Within ML-DFT-HSE06, Rh4Pd4Ni12Ga15In5 (P4/mmm) is found to have a predicted E_g of 0.00 eV.